However they are worded, all statements below give machine-learned estimates of the named method's results, not calculations or measurements. Some random noise has been added.

According to ML-DFT-r2SCAN, the relaxed separation work (lower of the values for leaving the impurity on the film or on the substrate) for X2 oxyorthosilicate-structured Y2SiO5(-111) coated with Ni(111), with an amount of Al equivalent to 0.62 ML at the boundary (remark: not checked against measurements) equals 0.9 J/m2.
[ML-r²SCAN+rVV10] The film-substrate work of separation (including relaxation, with the impurity remaining on the surface where it is more stable) for a layer of Bi(0001) on a substrate of fluorite-structured CoSi2(111) with 7.4e14 atoms/cm² of B sandwiched between them (remark: this method has passed no lab check, and failed one on pairs that react) is 1.1 J/m2.
Property: E<sub>bind</sub> (> 0 is attractive) for neutral pair from neutral constituents; system: the ruthenium-chromium pair (Ru<sub>Ge</sub>–Cr<sub>i</sub>) in α-Ge; ML-DFT-HSE06 value: 2.3 eV.
The interfacial segregation energy for an interface between V4As3 (relaxed from COD 1527137) and Si(111) containing interstitial Al (remark: an idealized interface), according to ML-DFT-r2SCAN, is about -2.14 eV.
[ML-DFT-HSE06] The E_bind (neutral defects, positive if bound) for carbon replacing oxygen adjacent to antimony replacing oxygen in B1 magnesium oxide is 1.9 eV.
For interstitial Co attached to a dopant-vacancy complex of composition TeV in diamond-cubic Ge (#227), the trap binding energy (last interstitial only, all species neutral, positive if trapped) expected from ML-DFT-HSE06 is 3.4 eV.
Next is C on O's site next to Zn on Al's site in rhombohedral LaAlO3 (R-3c), where ML-DFT-HSE06 puts the pairing energy for neutral defects (energy cost of separating the pair) at 0.20 eV.
The predicted work of separation for the Nb(110)/zircon-structured HfSiO4(101) interface with Mn at an areal density of 9.7 nm^-2 (remark: this method failed a lab check: a work of adhesion's change between two substrates), using ML-r²SCAN+rVV10, is 2.2 J/m2.
If you need the minimum segregation energy (interface minus semiconductor interior, at the most favourable site) for a single N interstitial at the plane of contact between Ni3Si and Ge(110) (remark: an idealized interface), ML-DFT-r2SCAN gives about -1.6 eV.
ML-DFT-HSE06 pairing energy (positive means attraction) for neutral pair from neutral constituents for Bi on O's site next to Sn on Ga's site in β-Ga2O3 (C2/m): about 0.91 eV.
ML-DFT-HSE06 | the sulfur-molybdenum pair (S_Se–Mo_i) in zinc-blende ZnSe (F-43m) | binding energy (positive if they attract) (between neutral defects) | 0.78 eV
If ML-DFT-HSE06 is used for Ag$_\text{In}$-H$_\text{i}$ in ZB InP, the resulting binding energy for neutral pair from neutral constituents (energy released on pairing) is 2.2 eV.
In ML-r²SCAN+rVV10, the separation energy per unit area (after relaxation, impurity kept on the side that minimizes the energy) associated with the Al(001)-on-aluminium diboride-structured MgB2(10-11) interface carrying an amount of F equivalent to 1 ML (remark: this method has passed no lab check, and failed one on pairs that react) is 1.04 J/m2.
